| crystal | symmetry | theory | result |
|---|---|---|---|
| NaAlSi<sub>2</sub>O<sub>6</sub> | C2/c | ML-r2SCAN | effective mass of holes 4.0 m₀ |
| sodium chromium cerium oxide NaCr<sub>2</sub>CeO<sub>8</sub> | Cc | ML-r2SCAN | effective mass of holes 33 m₀ |
| CsRbSiO2Se | C2/m | ML-r²SCAN+rVV10 | effective mass of holes 4.5 m₀ |
| Mg<sub>2</sub>TeSe | R3m | ML-r²SCAN+rVV10 | effective mass of holes 0.94 m₀ |
| silver cadmium indium sulfide AgCd<sub>2</sub>InS<sub>4</sub> | Cm | ML-HSE06 with spin-orbit coupling where it matters, averaged at 300 K, over all directions | average effective mass of holes with the HSE06 hybrid functional 0.76 m₀ |
| K6H2Br3Cl | C2/m | ML-r²SCAN+rVV10 | effective mass of holes 13.5 m₀ |
| C8H8N4O2Fe | Cc | ML-r²SCAN+rVV10 | effective mass of holes 20.8 m₀ |
| K<sub>2</sub>TiPb<sub>4</sub>SeCl<sub>12</sub> | I-4 | ML-r²SCAN+rVV10 | effective mass of holes 4.0 m₀ |
| Ge<sub>5</sub>(TlF<sub>4</sub>)F<sub>9</sub> | P2<sub>1</sub>/c | ML-r²SCAN+rVV10 | effective mass of holes 5.9 m₀ |
| C<sub>11</sub>H<sub>12</sub>ClO<sub>4</sub>As | P1 | ML-r²SCAN+rVV10 | effective mass of holes 8.0 m₀ |
| Ba<sub>6</sub>RhAs<sub>2</sub>Cl<sub>3</sub> | C2/m | ML-r²SCAN+rVV10 | effective mass of holes 6.6 m₀ |
| LiMnGeO<sub>6</sub> | P4<sub>2</sub>/m | ML-r2SCAN | effective mass of holes 3.8 m₀ |
| K<sub>2</sub>CoSi<sub>3</sub>O<sub>8</sub> | P1 | ML-r²SCAN+U | effective mass of holes 23.3 m₀ |
| Ca2BiNbO6 | P21/c | ML-r2SCAN | effective mass of holes 0.93 m₀ |
| CaMgOS | Pca2<sub>1</sub> | ML-r2SCAN | effective mass of holes 1.40 m₀ |
| lanthanum zinc hafnium oxide La<sub>2</sub>Zn<sub>2</sub>HfO<sub>7</sub> | P-1 | ML-r2SCAN | effective mass of holes 1.86 m₀ |